| Compound | Symmetry | Case | Functional | Remark | Result |
|---|---|---|---|---|---|
| Ti6IrIn | Pm-3 | - | ML-r2SCAN meta-GGA | - | shear modulus G 38 GPa |
| K₃Rb₃La₂Sc₄Se₁₂ | No. 12 | - | ML-r2SCAN+rVV10 | - | average electron effective mass 0.9 m_0 |
| Pa₄Fe₃Se₄S₅O₁₆ | No. 160 | (112̄0) slab | ML-r2SCAN meta-GGA | - | valence band maximum below the vacuum level 5.0 eV |
| Y2Ni2Al3 | C2/m | - | ML-r2SCAN meta-GGA | - | bulk modulus K 98 GPa |
| ZnCdSe (Zn fraction 0.625)/InAlAs (In fraction 0.4375) heterojunction grown on GaAs₀.₃₇₅Sb₀.₆₂₅(001) | - | - | ML-HSE06 + spin-orbit coupling | this method failed a lab check | conduction-band edge of the second layer above that of the first layer 0.3 eV |
| Pd₃Ti | No. 139 | (001) slab | ML-r2SCAN meta-GGA | - | surface formation energy 1.9 J m⁻² |
| Ca2Au3Zn | Cm | Zn and Au on each other's sites, charge: 0 | ML-r2SCAN meta-GGA | - | site-exchange energy for two neighboring atoms 0.2 eV |
| RbCeAlS4 | P-31m | - | ML-r2SCAN+rVV10 | - | hole effective mass mh* 1.8 m_0 |